Surrogate-model predictions

TiO2 (I41/amd), Mo migration by the interstitial mechanism, anatase, charge +6; surrogate DFT (r2SCAN); migration barrier: 2.03 eV
ZrO2 (P42/nmc), C migration by the interstitial mechanism, tetragonal, charge +4; ML-predicted DFT (r2SCAN); migration barrier: 1.43 eV